Estimates, from a fitted model

Columns: ML-estimated elastic stiffness constant C12 [GPa]; ML-estimated volume per atom [Å³]; ML-estimated melting point [kelvin]; ML-estimated highest phonon frequency [THz]; ML-estimated enthalpy of formation [eV/atom]
LiBr<sub>0.94</sub>I<sub>0.06</sub> = 18.1, 22, 793, 5.6, -1.8
TaMoPt = 198, 16.0, 2363, 7.3, -0.41
Fe2.925Ca0.0203Sr0.0607Mg0.069Al1.9Ge3O12 = 120, 10.1, 1663, 26, -2.2
KTl<sub>2</sub>Br<sub>3</sub> = 11.0, 35, 663, 3.1, -1.2
CeTl2 = 40.6, 28, 1322, 3.5, -0.43
RbCa<sub>2</sub>F<sub>5</sub> = 24.9, 17.0, 1374, 12, -3.9
Er2Zr2S7 = 47.7, 22, 1790, 12, -2.0
W<sub>2.82</sub>Cr<sub>0.18</sub>B (Pm-3n, no. 223) = 211, 12.8, 2786, 17, -0.18
Ca<sub>2</sub>GeSe<sub>4</sub> = 24.1, 28, 1312, 9.2, -1.4
AgSn<sub>2</sub> = 53, 24, 587, 4.1, -0.02
BaBrCl = 19.2, 31, 1115, 5.2, -2.8
AgGe = 61, 18.5, 695, 6.2, 0.09
LaCo<sub>10</sub>Mo<sub>2</sub> = 126, 13.2, 1500, 9.3, -0.04
Ca<sub>2</sub>TiO<sub>4</sub> = 86, 12.3, 2140, 21, -3.4
CuBrF = 24.4, 18.4, 699, 14, -1.1
TlZnF<sub>3</sub> = 56, 14.2, 943, 12, -2.3
SrMg<sub>0.52</sub>Nb<sub>0.48</sub>O<sub>3</sub> = 86, 12.5, 2380, 24, -3.2
CuPt<sub>2</sub>W<sub>5</sub>O<sub>20</sub> = 76, 13.0, 1304, 30, -1.7
Mg<sub>0.068</sub>Al<sub>2</sub>Zn<sub>0.74</sub>Fe<sub>0.18</sub>Co<sub>0.012</sub>O<sub>4</sub> = 170, 9.6, 2018, 24, -3.1
Fe0.09Cu0.91 (Fm-3m) = 104, 11.9, 1154, 7.8, 0.06
Ca<sub>0.95</sub>Fe<sub>0.05</sub>O = 58, 13.9, 2495, 11, -3.2
Bi<sub>0.4</sub>Sb<sub>0.6</sub> = 26.1, 32, 721, 3.9, -0.03
Cd<sub>2</sub>S = 38.3, 23, 1003, 6.8, -0.41
In<sub>0.9</sub>Ga<sub>0.1</sub>P = 55, 25, 1260, 10, -0.36